Estimated by a model fitted to DFT

When tetragonal TaP(101) on a trigonal Co2AlSi2(0001) substrate is calculated with ML-estimated r2SCAN+rVV10, the work of separation per unit area is 2.7 J/m^2.